At the ML-r2SCAN+rVV10 level, the (010) surface plane of Cu2HgGeN3S (Cm, No. 8) shows a surface energy of 0.97 J/m².
According to ML-r2SCAN, Ba2Rh3IrO12 (R3m) has a bulk modulus of 116 GPa.
At the ML-r2SCAN level, the (101) surface of Ru2Ge (I4/mmm) shows a work function of 4.73 eV.
According to ML-r2SCAN, Ag and Mg on each other's sites in Ti2Ag9Mg (Pmm2, No. 25) (charge: 0) has an energy to exchange two nearby atoms of -0.07 eV.
According to ML-r2SCAN+rVV10 with HSE06 band edges, the WS2 monolayer/Rh(100) interface (remark: this method failed a lab check) has an electron barrier of 0.96 eV.
At the ML-r2SCAN+rVV10 level, Pt3Si3Bi4 (Im-3m, No. 229) shows a predicted band gap of 0.00 eV.
At the ML model of the study of a defect (r2SCAN+rVV10, against HSE06's band edges, with one trapped carrier's self-interaction removed) level, a substitutional indium impurity at the phosphorus site in AgPS (Pnma, No. 62) (remark: further charges may be stable) shows a defect's formation energy in mid-gap, under the growth that favours it of 1.47 eV.
At the ML-r2SCAN+rVV10 level, amorphous Nb55Y31Al14 oxide (remark: a learned potential made the glass) shows a Young's modulus of 95 GPa.